Within ML-r2SCAN+U, Co1 O3 Y1 [No. 62] (absolute temperature 300 K) is found to have a v_median of heat-carrying phonons of 3.81 km s⁻¹.
Within ML-r²SCAN, Mn1 S1 Se1 Zn1 [No. 160] (absolute temperature 300 K) is found to have a v_median of heat-carrying phonons of 2.30 km s⁻¹.